Estimated by a model fitted to DFT

scandium monosilicide (010) on calcium bromide (110) by ML-r2SCAN+rVV10 (remark: this method failed a lab check: work of separation) -> work per unit area to separate the interface into two free surfaces 0.5 J m⁻²
lanthanum copper oxyselenide (100) on beryllium oxide (10-10) by ML-r2SCAN+rVV10 -> work per unit area to separate the interface into two free surfaces 1 J m⁻²
Pm-3m ScRh3(111) on Pm-3m PrHg(110) by ML-r2SCAN+rVV10 -> work per unit area to separate the interface into two free surfaces 3 J m⁻²
rhodium (001)/zirconium nitride (001) by ML-r2SCAN+rVV10 (remark: this method has passed no lab check, and failed one on pairs that react) -> reversible work per unit area to separate the interface into two free surfaces 3.9 J m⁻²
Ti2GaN (0001) on praseodymium bromide (10-10) by ML-r2SCAN+rVV10 (remark: this method failed a lab check: work of separation) -> work per unit area to separate the interface into two free surfaces 1.1 J m⁻²
Pm-3m Pd3Sn(111) on P3121 AlPO4(0001) by ML-r2SCAN+rVV10 (remark: this method failed a lab check: work of separation) -> work per unit area to separate the interface into two free surfaces 1.2 J m⁻²
lithium (110) on ruthenium diarsenide (010) by ML-r2SCAN+rVV10 (remark: this method failed a lab check: work of separation) -> work per unit area to separate the interface into two free surfaces 2.1 J m⁻²
NdCd (110) on MgPd (111) by ML-r2SCAN+rVV10 -> work per unit area to separate the interface into two free surfaces 2.5 J m⁻²
yttrium diboride (11-20) on tin sesquisulfide (001) by ML-r2SCAN+rVV10 (remark: this method failed a lab check: work of separation) -> work per unit area to separate the interface into two free surfaces 1.8 J m⁻²
scandium dodecaboride (100) on triclinic HZO (001) [baddeleyite (001)] by ML-r2SCAN+rVV10 (remark: this method failed a lab check: work of separation) -> work per unit area to separate the interface into two free surfaces 2.6 J m⁻²
nickel monoboride (010) on copper disulfide (100) by ML-r2SCAN+rVV10 -> work per unit area to separate the interface into two free surfaces 1.2 J m⁻²
trititanium aluminide (0001) on LaCu2 (10-10) by ML-r2SCAN+rVV10 -> work per unit area to separate the interface into two free surfaces 3.1 J m⁻²
strontium (10-11) on magnesium bromide (0001) by ML-r2SCAN+rVV10 (remark: this method failed a lab check: work of separation) -> work per unit area to separate the interface into two free surfaces 0.3 J m⁻²
diiron boride (001) on LiTa3O8 (110) by ML-r2SCAN+rVV10 (remark: this method failed a lab check: work of separation) -> work per unit area to separate the interface into two free surfaces 1.4 J m⁻²
praseodymium hexaboride (111) on CaTi2O4 (001) by ML-r2SCAN+rVV10 -> work per unit area to separate the interface into two free surfaces 1.6 J m⁻²
cesium (100) on HfSiS (001) by ML-r2SCAN+rVV10 -> work per unit area to separate the interface into two free surfaces 0.6 J m⁻²